These calculated values have been blurred a little, so none is exact.

With exchange and correlation described by approximate r2SCAN, the lowest energy found at a separation of 3.85 Å relative to the nearest-neighbor pair (charge state 0) for Se on Si's site next to Zn on Si's site in diamond cubic Si (Fd-3m) is about 1.3 eV.
Question: For a defect pair of a substitutional As impurity at the Ge site and a substitutional N impurity at the O site (As_Ge–N_O) in argutite (GeO2), what is the lowest energy found at a separation of 3.45 Å relative to the nearest-neighbor pair (charge state 0) in approximate r2SCAN? Answer: 0.25 eV.
The approximate r2SCAN value of the lowest energy found at a separation of 4.47 Å relative to the nearest-neighbor pair (charge state 0) for N on O's site next to Nb on Zr's site in monoclinic ZrO2 (P21/c) is about 0.44 eV.
Turning to a defect pair of a substitutional N impurity at the O site and a substitutional Sn impurity at the In site (N_O–Sn_In) in bixbyite In2O3 (Ia-3), the approximate r2SCAN lowest energy found at a separation of 4.55 Å relative to the nearest-neighbor pair (charge state 0) amounts to about 0.20 eV.
